Output of a DFT surrogate for real and hypothetical materials (not simulated directly)

With ML-r2SCAN meta-GGA, we obtain for tetragonal PdSn2AgCo8Mg4 (space group P-4m2, no. 115) an E_f of 0.0 eV per atom.